YO2 (space group No. 53) was studied in ML-r²SCAN (remark: without LO-TO splitting), where its highest phonon wavenumber at q = 0 (without LO–TO splitting) equals 907 cm-1. Within ML-r²SCAN, W3ReC4 (space group No. 65) is found to have a bulk modulus K of 367 GPa. ThZn2Sn2 (space group No. 129) was studied in ML-r²SCAN, where its ωp equals 4.24 eV. Within ML-r2SCAN+rVV10, AuBi2CuSe4 (space group No. 31) is found to have a predicted Eg of 0.53 eV. SrLa2Y2 (space group R-3m) was studied in ML-r²SCAN, where its shear modulus G equals 14.5 GPa. Within ML-r2SCAN and r2SCAN+rVV10, Bi2Se2S (space group No. 12) is found to have an optical dielectric constant of 12.7. Within ML-HSE06, Nd(HCO2)3 (space group No. 160) (remark: 4f levels left out) is found to have a predicted Eg of 5.95 eV. Within ML-r2SCAN+rVV10, an Au(111)/ZrSi2(001) (C49 structure) stack (remark: this method failed a lab check) is found to have an interface separation energy of 2.51 J/m^2. Within ML-r²SCAN, a neutral missing O atom (VO) in Sr2MoO5 (space group No. 12) (O-rich) is found to have a defect formation enthalpy ΔHf of 4.11 eV. Within ML-r2SCAN+rVV10 with HSE06 band edges, SiO2(100) (I-42d) on a Mg2Si(110) substrate is found to have a VBM of SiO2 relative to Mg2Si of -5.14 eV. Li2TaPO6 (space group No. 33) was studied in ML-r²SCAN, where its static relative permittivity equals 13.9. Cu on the Zn site (CuZn) in Cu2ZnGeS4 (space group No. 121) was studied in ML-DD-RSH-CAM (remark: further charges may be stable), where its (0/−) defect level above the top of the valence band equals 0.80 eV. Within ML-HSE06, Sc2Te2O7 (space group No. 62) is found to have a predicted Eg of 4.18 eV. Mg14Ti3Cr2N3F25 (space group No. 49) was studied in ML-r²SCAN, where its shear modulus G equals 61 GPa. Substitutional F on the O site (FO) in CaGeO3 (space group No. 62) was studied in an ML model of the study of a defect (r2SCAN, against HSE06's band edges) (remark: further charges may be stable), where its energy of formation of the defect with the Fermi energy at the gap centre, in the growth limit that favours it equals -0.19 eV. Within ML-HSE06, a missing O atom (VO) in LiAlTa2O5 (space group No. 188) (remark: further charges may be stable) is found to have a (+/0) defect level above the top of the valence band of 0.40 eV.